Machine-learning estimates, not calculations

{"compound": "Pm-3m ZrRh3(111)/Pmc2_1 AlInN2(010) [wurtzite (10-10)] junction", "method": "ML-r2SCAN+rVV10", "remark": "this method failed a lab check: work of separation", "work of separation (WoS) [J/m2]": 2.87}